# Learned estimates of DFT results for possibly hypothetical materials

Task: estimate the ML-DFT-PBEsol result for K2YAgPdSe4 in P31m, #157.
Answer: Young's modulus (Y) 43 GPa

Task: estimate the ML-GW (G0W0@r2SCAN) result for Al2InGaAg4S8 in C2/c, #15.
Answer: estimated energy gap including spin-orbit interaction 2.4 eV